Within ML-DFT (r2SCAN), Ba2CoTaO6 (Immm) is found to have a hole mass of 1.68 m_e. Within ML-r²SCAN+rVV10, SrGa2I8 (P-1) is found to have a hole mass of 2.45 m_e. Within ML-r²SCAN+U+rVV10, Cs2CaI5 (Fmm2, No. 42) is found to have a hole mass of 2.22 m_e. Gd2H4Te (R-3m) was studied in ML-DFT (r2SCAN), where its hole mass equals 0.33 m_e. Within ML-r²SCAN+U, ZnMo8O10 (Cc, No. 9) is found to have a hole mass of 5.9 m_e. Ca2AgO3 (Aem2, No. 39) was studied in ML-DFT (r2SCAN), where its hole mass equals 0.75 m_e. Within ML-r²SCAN+rVV10, Cs4Ga3BTe8 (Cc, No. 9) is found to have a hole mass of 1.81 m_e. AgAl(SeO4)2 (P-3, No. 147) was studied in ML-DFT (r2SCAN), where its hole mass equals 6.5 m_e.